Surrogate-model predictions

Calculations on the WN(10-12) [P-6m2]/Li₂PdO₂(001) [Immm] interface with ML-estimated r2SCAN+rVV10 (remark: this method failed a lab check: work of separation) yield a work of separation of 1.74 J/m².

With ML-estimated r2SCAN+rVV10, we obtain for the NiSb₂(010) [Pnnm]/Mo(111) [Im-3m] interface a work of separation of 2.95 J/m².